Cs2Zr4O9 (I-42d) by ML-r²SCAN shifted to the HSE06 gap → birefringence at long wavelengths 0.040
AgCu(SeO4)2 (P-1) by ML-r²SCAN shifted to the HSE06 gap → direct absorption at 589 nm 2.1 per μm